# Values estimated by a neural network for known or invented materials (not simulated directly)

At the ML-DFT-HSE06 level, tetragonal Ba2CoTeO6 (I4/m, No. 87) shows an optical dielectric constant of 4.1.